Machine-learning estimates, not calculations

ML-r2SCAN+rVV10 run on cubic Co2MnAl (100)/cubic palladium diarsenide (100) interface finished: work of separation = 2.83 J/m²
ML-r2SCAN+rVV10 run on tetragonal potassium azide (112)/orthorhombic tin sesquisulfide (001) interface finished: work of separation = 0.28 J/m²
ML-r2SCAN+rVV10 run on rhombohedral potassium lutetium sulfide (10-14)/rhombohedral RbDyO2 (10-14) interface finished: work of separation = 0.71 J/m²
ML-r2SCAN+rVV10 run on tetragonal Y2BiO2 (001)/tetragonal CuBSe2 (101) interface (remark: this method failed a lab check: work of separation) finished: work of separation = 1.93 J/m²
ML-r2SCAN+rVV10 run on tetragonal barium hydride bromide (001)/cubic zinc diselenide (100) interface finished: work of separation = 0.47 J/m²
ML-r2SCAN+rVV10 run on tetragonal dimolybdenum boride (001)/cubic PaIr3 (110) interface finished: work of separation = 5.39 J/m²
ML-r2SCAN+rVV10 run on hexagonal tungsten carbide (11-20)/cubic thorium (100) interface finished: work of separation = 3.73 J/m²
ML-r2SCAN+rVV10 run on monoclinic aluminum niobate (110)/cubic strontium selenide (100) interface finished: work of separation = 0.66 J/m²
ML-r2SCAN+rVV10 run on cubic cesium tellurium bromide (100)/cubic potassium iodide (100) interface finished: work of separation = 0.14 J/m²
ML-r2SCAN+rVV10 run on rhombohedral Bi2Te2Se (0001)/trigonal Ge2As2Te5 (0001) interface finished: work of separation = 0.31 J/m²
ML-r2SCAN+rVV10 run on cubic ZrRu (100)/rhombohedral barium hexafluorotitanate (11-20) interface (remark: this method failed a lab check: work of separation) finished: work of separation = 1.61 J/m²
ML-r2SCAN+rVV10 run on Pmn21 TaIrTe4(001) on Cmcm Hf3AlN(001) finished: work of separation = 1.5 J/m²